Surrogate-model predictions

surrogate HSE06 hybrid DFT gives a complex of substitutional La on the Hf site and a Cr interstitial (La_Hf–Crᵢ) in hafnium oxide HfO₂ [Pca2₁, #29] (remark: shallow levels aren't counted) a transition level above valence band (-1/-2) of 5.09 eV.